MgPt6Zn (P4/mmm) by ML-DFT (r2SCAN) => bulk modulus B 221 GPa
monoclinic Ta7Co7NiW2O35 (C2/m) by ML-r²SCAN+U => bulk modulus B 229 GPa
tetragonal NaBiGeO4 (I-4) by ML-r²SCAN+U => bulk modulus B 45 GPa
SmNi3Ge3 (I4/mmm) by ML-DFT (r2SCAN) => bulk modulus B 133 GPa
orthorhombic In3SbS3 (Pnma) by ML-r²SCAN+rVV10 => bulk modulus B 31 GPa
In20Te7 (R-3) by ML-r²SCAN+rVV10 => bulk modulus B 34 GPa
orthorhombic Fr4MgGaCu2F17 (Pnc2) by ML-DFT (r2SCAN) => bulk modulus B 26 GPa
tetragonal PtAg3Zn4 (P4/mmm) by ML-DFT (r2SCAN) => bulk modulus B 124 GPa
LiMnPO4 (Pnma) by ML-r²SCAN+U+rVV10 => bulk modulus B 99 GPa
tetragonal CaCu2SiS4 (I-42m) by ML-DFT (r2SCAN) => bulk modulus B 68 GPa
monoclinic Bi3O4Cl (C2/c) by ML-DFT (r2SCAN) => bulk modulus B 33 GPa
In7SnO12 (Pa-3) by ML-DFT (r2SCAN) => bulk modulus B 168 GPa
cubic HfPdCu4 (F-43m) by ML-DFT (r2SCAN) => bulk modulus B 176 GPa
ScZn6Ga6 (Immm) by ML-DFT (r2SCAN) => bulk modulus B 84 GPa
Hf2Ti4SiGe3 (P-4m2) by ML-DFT (r2SCAN) => bulk modulus B 143 GPa
BiCo2BP2O10 (P21/m) by ML-r²SCAN+U => bulk modulus B 116 GPa